ML estimates for materials that may not exist (not calculations).

* Cu on β-Ga2O3(-201): ML-r²SCAN with HSE06 band edges (remark: this method failed a lab check) n-type SBH 0.96 eV
* HfNi2Ga/β-Ga2O3 (-201) Schottky contact: ML-r²SCAN with HSE06 band edges (remark: this method failed a lab check) n-type SBH -0.22 eV
* ScAg/AlGaN2 (0001) Schottky contact: ML-r²SCAN with HSE06 band edges (remark: this method failed a lab check) n-type SBH 1.48 eV
* Hf3Rh5/3C-SiC (001) Schottky contact: ML-r²SCAN with HSE06 band edges (remark: this method failed a lab check) n-type SBH 0.71 eV